# Machine-learning estimates (not simulated directly)

| crystal | functional | remark | result |
|---|---|---|---|
| junction between β-Al0.25In0.25Ga1.5O3 and β-Al0.75Ga1.25O3 (substrate: β-AlIn0.25Ga0.75O3(010)) | an ML model of a dielectric-dependent hybrid + spin-orbit coupling | this method failed a lab check | CBO (β-Al0.75Ga1.25O3 − β-Al0.25In0.25Ga1.5O3) 0.82 eV |
| junction between CaZr0.75Sn0.25O3 and CaSnO3 (substrate: KTaO3(001)) | an ML model of a dielectric-dependent hybrid + spin-orbit coupling | this method failed a lab check | CBO (CaSnO3 − CaZr0.75Sn0.25O3) -1.87 eV |
| junction between PbHf0.5Ge0.5O3 and KNbO3 (substrate: PbHfO3(001)) | an ML model of a dielectric-dependent hybrid + spin-orbit coupling | this method failed a lab check | CBO (KNbO3 − PbHf0.5Ge0.5O3) -1.16 eV |
| junction between β-Ga2O3 and β-Al1.25Ga0.75O3 (substrate: β-Al1.25Ga0.75O3(001)) | an ML model of a dielectric-dependent hybrid + spin-orbit coupling | this method failed a lab check | CBO (β-Al1.25Ga0.75O3 − β-Ga2O3) 1.24 eV |
| junction between β-Al0.25In0.25Ga1.5O3 and β-In0.25Ga1.75O3 (substrate: β-Al0.25Ga1.75O3(−201)) | an ML model of a dielectric-dependent hybrid + spin-orbit coupling | this method failed a lab check | CBO (β-In0.25Ga1.75O3 − β-Al0.25In0.25Ga1.5O3) -0.15 eV |
| LaGaO3/AgTaO3 on PbSnO3(001) | an ML model of a dielectric-dependent hybrid + spin-orbit coupling | this method failed a lab check | CBO (AgTaO3 − LaGaO3) -1.45 eV |
| NaTaO3/BiAl0.25Sc0.75O3 on K0.5Ag0.5Ta0.25Sb0.75O3(001) | an ML model of a dielectric-dependent hybrid + spin-orbit coupling | this method failed a lab check | CBO (BiAl0.25Sc0.75O3 − NaTaO3) 0.18 eV |
| junction between LaScO3 and LaGaO3 (substrate: Ba0.5Pb0.5Zr0.5Ge0.5O3(001)) | an ML model of a dielectric-dependent hybrid + spin-orbit coupling | this method failed a lab check | CBO (LaGaO3 − LaScO3) -0.76 eV |
| junction between β-Al0.5In0.5GaO3 and β-Al1.5Ga0.5O3 (substrate: β-Al1.25Ga0.75O3(−201)) | an ML model of a dielectric-dependent hybrid + spin-orbit coupling | this method failed a lab check | CBO (β-Al1.5Ga0.5O3 − β-Al0.5In0.5GaO3) 1.35 eV |
| junction between KTa0.5Sb0.5O3 and LaLuO3 (substrate: SrHfO3(001)) | an ML model of a dielectric-dependent hybrid + spin-orbit coupling | this method failed a lab check | CBO (LaLuO3 − KTa0.5Sb0.5O3) 2.71 eV |
| junction between β-AlGaO3 and β-Al0.75Ga1.25O3 (substrate: β-Al1.25Ga0.75O3(001)) | an ML model of a dielectric-dependent hybrid + spin-orbit coupling | this method failed a lab check | CBO (β-Al0.75Ga1.25O3 − β-AlGaO3) -0.30 eV |
| junction between SrTi0.75Ge0.25O3 and SrZr0.5Hf0.5O3 (substrate: PbSnO3(001)) | an ML model of a dielectric-dependent hybrid + spin-orbit coupling | this method failed a lab check | CBO (SrZr0.5Hf0.5O3 − SrTi0.75Ge0.25O3) 1.96 eV |
| junction between β-Al1.25In0.5Ga0.25O3 and β-Al0.75Ga1.25O3 (substrate: β-Al1.25In0.5Ga0.25O3(−201)) | an ML model of a dielectric-dependent hybrid + spin-orbit coupling | this method failed a lab check | CBO (β-Al0.75Ga1.25O3 − β-Al1.25In0.5Ga0.25O3) -0.12 eV |
| junction between β-Al1.5In0.5O3 and β-AlGaO3 (substrate: β-AlIn0.25Ga0.75O3(−201)) | an ML model of a dielectric-dependent hybrid + spin-orbit coupling | this method failed a lab check | CBO (β-AlGaO3 − β-Al1.5In0.5O3) -0.16 eV |
| junction between BaTiO3 and Na0.5Ag0.5TaO3 (substrate: KTaO3(001)) | an ML model of a dielectric-dependent hybrid + spin-orbit coupling | this method failed a lab check | CBO (Na0.5Ag0.5TaO3 − BaTiO3) 0.46 eV |
| junction between KTaO3 and NaTaO3 (substrate: NdGaO3(001)) | an ML model of a dielectric-dependent hybrid + spin-orbit coupling | this method failed a lab check | CBO (NaTaO3 − KTaO3) 0.48 eV |